Neural-network predictions for known or invented materials (not simulated directly).

[ML-hybrid DFT (HSE06)] CCa2N4Zn2 (space group P63/mmc): electronic permittivity = 4.4
[ML-DFT (r2SCAN)] CaCdO2 (space group Pnma): electronic permittivity = 4.4
[ML-r²SCAN+U and HSE06] CuZnVO4 (space group R3): electronic permittivity = 4.7
[ML-HSE06, on the structure from r²SCAN+U] LaNbO6SrV (space group Amm2): electronic permittivity in HSE06 = 5.9